formula & theory & remark & predicted Tauc optical gap [eV] \\
\hline
amorphous C45Al26La23Zr6 oxide & ML-r2SCAN with HSE06's shift & a learned potential made the glass; this method failed a lab check & 5.91 \\